Output of a DFT surrogate for known or invented materials

We ran ML-r2SCAN+rVV10 with HSE06 band edges on a S-on-Re antisite defect in W18ReS35 (P3m1) (at the chemical potential limit most favorable to the defect) (remark: further charges may be stable) and found that its formation energy (EF = Eg/2) is 2.75 eV.

When the InAgP2Se6 bilayer is calculated with ML-r2SCAN+rVV10 (remark: this method failed a lab check), the work of separation is 0.264 J/m².